These calculated values have been blurred a little, so none is exact.

The approximate PBE0 prediction for the binding energy (positive if they attract) (F_O(+1) + N_O(+2) → F_O–N_O(+3)) of F on O's site next to N on O's site in cubic Y2O3 (Ia-3) is -0.62 eV.
Note on LaSn3 on SiGe(110) (remark: this method failed its lab check): hole barrier with approximate r2SCAN with HSE06 band edges is about 0.56 eV.
Density functional theory with approximate r2SCAN puts the migration barrier (in all three dimensions) for Br_i migration in lanthanum aluminate (R-3c, rhombohedral, q = -1) at about 1.72 eV.
Turning to the O interstitial at the interface between GaP and the Si(001) substrate (1.69×10¹⁴ per cm²), the approximate r2SCAN segregation energy (from the interior of GaP) amounts to about -1.6 eV.
Within approximate HSE06, the binding energy (positive if they attract) (between neutral defects) for the gallium-antimony pair (Ga_Ge–Sb_Ge) in argutite (germanium dioxide) comes to 4.5 eV.
The approximate r2SCAN functional places the segregation energy at the deepest site for antimony in tantalum at 750 K at -0.48 eV.
